Within ML-r2SCAN+rVV10, amorphous S78Ag22 (remark: a learned potential made the glass) is found to have a density of 3.7 g/cm³. amorphous Hf84Zr16 oxynitride with 20% N was studied in ML-r2SCAN+rVV10 (remark: a learned potential made the glass), where its density equals 9.1 g/cm³. amorphous Fe47Ni36Zr14Al3 was studied in ML-r²SCAN (remark: a learned potential made the glass), where its density equals 7.8 g/cm³. amorphous Co72B14Si14 was studied in ML-r²SCAN (remark: a learned potential made the glass), where its density equals 7.9 g/cm³. amorphous Ti51W49 was studied in ML-r²SCAN (remark: a learned potential made the glass), where its density equals 11.5 g/cm³. amorphous Se45As37Ge14Sb4 was studied in ML-r2SCAN+rVV10 (remark: a learned potential made the glass), where its density equals 4.5 g/cm³. Within ML-r2SCAN+rVV10, amorphous Bi2O3–Nb2O5–TiO2 (46.8 mol% Bi2O3, 33.3 mol% Nb2O5, 19.8 mol% TiO2) (remark: a learned potential made the glass) is found to have a density of 6.7 g/cm³. Within ML-r2SCAN+rVV10, amorphous Ga2O3–HfO2–SiO2–La2O3 (31.9 mol% Ga2O3, 47.2 mol% HfO2, 13.9 mol% SiO2, 6.9 mol% La2O3) (remark: a learned potential made the glass) is found to have a density of 6.5 g/cm³.